Surrogate-model predictions

film of barium(110) on pentatungsten trisilicide (101) | ML-estimated r2SCAN+rVV10 (remark: this method has passed no lab check, and failed one on pairs that react) | work of interfacial separation per unit area: 2.1 J/m²
Heusler Co₂MnGe(110) on top of rhombohedral NaInSe₂(101̄4) | ML-estimated r2SCAN+rVV10 (remark: this method failed a lab check: work of separation) | interface separation energy: 1.2 J/m²